# Neural-network predictions (not first-principles results)

crystal  space group  system  theory  result
Ca2FeH6  Fm-3m  -  ML-r2SCAN  isotopically pure average lattice thermal conductivity at 300 K (r2SCAN, BTE) 23.6 W m-1 K-1
SrCa7Al2In14As16  P-1  at 300 K  ML-r²SCAN+rVV10  lattice thermal conductivity without isotope scattering 1.37 W m-1 K-1
AlNaO3  P6_322  temperature: 300  ML-r2SCAN  isotopically pure average lattice thermal conductivity at 300 K (r2SCAN, BTE) 8.9 W m-1 K-1
Y2GeSe4  Fd-3m  at 300 K  ML-r²SCAN+rVV10  lattice thermal conductivity without isotope scattering 1.75 W m-1 K-1
Ag2CdSiO2S2  P3  at 300 K  ML-r2SCAN  lattice thermal conductivity without isotope scattering 0.57 W m-1 K-1
BaCaAg2Se2F2  P4mm  at 300 K  ML-r2SCAN  lattice thermal conductivity without isotope scattering 0.88 W m-1 K-1
KMnP  P6_3/mmc  temperature: 300  ML-r2SCAN  isotopically pure average lattice thermal conductivity at 300 K (r2SCAN, BTE) 6.3 W m-1 K-1
CaZnO2  Pmc2_1  at 300 K  ML-r2SCAN  lattice thermal conductivity without isotope scattering 9.9 W m-1 K-1
ScPSe2O2  P-1  at 300 K  ML-r²SCAN+rVV10  lattice thermal conductivity without isotope scattering 2.53 W m-1 K-1
GaRh3O6  R3  temperature: 300  ML-r2SCAN  isotopically pure average lattice thermal conductivity at 300 K (r2SCAN, BTE) 30.1 W m-1 K-1
Cr4OF11  C2  at 300 K  ML-r²SCAN+U  lattice thermal conductivity without isotope scattering 12.5 W m-1 K-1
KSbPdO3  C2/m  at 300 K  ML-r2SCAN  lattice thermal conductivity without isotope scattering 3.6 W m-1 K-1